Q: What does ML-r2SCAN+rVV10 give for monolayer phosphorene/VN(100)?
A: The unrelaxed work of separation is 0.83 J/m².

Task: estimate the ML-r2SCAN+rVV10 result for monolayer α-In2Se3 (tetrahedral In down)/TiN(100).
Answer: unrelaxed work of separation 0.57 J/m²

Q: What does ML-r2SCAN+rVV10 give for monolayer GaSe on CoSi2(110)?
A: The unrelaxed work of separation is 0.42 J/m².

Task: estimate the ML-r2SCAN+rVV10 result for monolayer BiOBr/Ru(0001).
Answer: unrelaxed work of separation 0.61 J/m²

Task: estimate the ML-r2SCAN+rVV10 result for monolayer PtSe2/IrO2(110).
Answer: unrelaxed work of separation 0.77 J/m²

Task: estimate the ML-r2SCAN+rVV10 result for monolayer WSe2/1T-TaSe2.
Answer: unrelaxed work of separation 0.30 J/m²

Task: estimate the ML-r2SCAN+rVV10 result for monolayer MoSi2N4/As(0001).
Answer: unrelaxed work of separation 0.26 J/m²

Q: What does ML-r2SCAN+rVV10 give for monolayer α-In2Se3 (tetrahedral In down)/Ti2CCl2?
A: The unrelaxed work of separation is 0.22 J/m².

Q: What does ML-r2SCAN+rVV10 give for monolayer MoSSe (S side down)/Al(110)?
A: The unrelaxed work of separation is 0.75 J/m².

Q: What does ML-r2SCAN+rVV10 give for monolayer ZrSe3/TiN(100)?
A: The unrelaxed work of separation is 1.37 J/m².

Task: estimate the ML-r2SCAN+rVV10 result for monolayer WSe2/NbSe2.
Answer: unrelaxed work of separation 0.32 J/m²

Q: What does ML-r2SCAN+rVV10 give for monolayer h-BN/Sn(101)?
A: The unrelaxed work of separation is 0.27 J/m².

Q: What does ML-r2SCAN+rVV10 give for monolayer GaS/WSi2(110)?
A: The unrelaxed work of separation is 0.63 J/m².

Q: What does ML-r2SCAN+rVV10 give for monolayer PbI2/In(101)?
A: The unrelaxed work of separation is 0.26 J/m².

Q: What does ML-r2SCAN+rVV10 give for monolayer α-In2Se3 (octahedral In down) on TaN(100)?
A: The unrelaxed work of separation is 2.91 J/m².

Q: What does ML-r2SCAN+rVV10 give for monolayer BiOI/In(101)?
A: The unrelaxed work of separation is 0.32 J/m².